# ML estimates

Q: What does ML-r2SCAN+rVV10 with HSE06 band edges give for orthorhombic BiCuS2(001) covered by orthorhombic CuSe2(101) (remark: this method failed a lab check)?
A: The n-type Schottky barrier is 0.28 eV.